Machine-learning estimates for materials that may not exist (not simulated directly)

[ML-HSE06] Rb6Br2Cl3F (C2/m): reflectivity below the band gap = 0.0428